Predictions of a model fitted to DFT for real and hypothetical materials (not calculations).

When Cu5SbTe6 in C2/m is calculated with ML-HSE06, the estimated E_gap is 0.00 eV.
When SrN2O6(111) grown on Si(111) is calculated with ML-r²SCAN+rVV10 with HSE06 band edges, the barrier height for holes going from SrN2O6 to Si is -4.55 eV.
We ran ML-r²SCAN+U on RbTlCoO3 in P-1 and found that its formation energy is -1.18 eV atom⁻¹.
When the (111) surface of Hf2AlGe in P21/m is calculated with ML-r²SCAN, the work function Φ is 4.36 eV.
We ran ML-r²SCAN on the Pd–Rh antisite pair in PdRhTe4 in P2/m (charge: 0) and found that its close anti-site pair energy is 0.66 eV.
We ran ML-r²SCAN+D3 on amorphous As29Ge29Se42 (remark: a learned potential made the glass) and found that its energy of formation per atom is -0.06 eV atom⁻¹.
We ran ML-r²SCAN+rVV10 on Cd2SnTiAs4 in I-4 and found that its m_h* is 0.60 m_0.
When YLaCr2Si2C in P-42m is calculated with ML-r²SCAN, the modulus of elasticity in shear is 68 GPa.
We ran ML-r²SCAN, from the Fermi surface on RuIrGaAl in F-43m and found that its mean free-carrier plasma frequency ω_pl is 6.73 eV.
When a β-Al0.75In0.5Ga0.75O3/β-(AlxGa1−x)2O3 (x = 0.25) heterostructure, pseudomorphic on β-Ga2O3(010) is calculated with an ML model of a dielectric-dependent hybrid+SOC (remark: this method failed a lab check), the barrier height for electrons going from β-Al0.75In0.5Ga0.75O3 to β-Al0.5Ga1.5O3 is 0.52 eV.
When the interface between RuAl(110) and VC(110) is calculated with ML-r²SCAN+rVV10 (remark: this method failed a lab check), the work of interfacial separation per unit area is 4.68 J m⁻².
We ran ML-r²SCAN+U on AgMo(PO4)F2 in P212121 and found that its estimated E_gap is 1.47 eV.
We ran ML-r²SCAN on SnV2CTe2 in P-3m1 and found that its modulus of elasticity in shear is 27.5 GPa.
We ran ML-HSE06 on amorphous Al0.86Si0.14O1.57 (remark: a learned potential made the glass) and found that its estimated band gap (tail states included) is 5.34 eV.
We ran ML-HSE06+SOC on an In0.1875Al0.375Ga0.4375As/MgSe heterostructure, pseudomorphic on GaAs(001) (remark: this method failed a lab check) and found that its barrier height for holes going from In0.1875Al0.375Ga0.4375As to MgSe is 1.72 eV.
We ran ML-r²SCAN with HSE06 band edges on a VRh3/CdZnTe2(110) stack (remark: this method failed a lab check) and found that its n-type barrier height is 0.56 eV.